formula  functional  remark  Ev(β-Al₁.₅In₀.₅O₃) - Ev(β-In₀.₂₅Ga₁.₇₅O₃) [eV]
junction between β-(AlₓIn₁₋ₓ)₂O₃ (x = 0.75) and β-(InₓGa₁₋ₓ)₂O₃ (x = 0.125), strained to β-Al₁.₂₅In₀.₂₅Ga₀.₅O₃ (001)  an ML model of a dielectric-dependent hybrid + spin-orbit coupling  this method failed a lab check  -0.3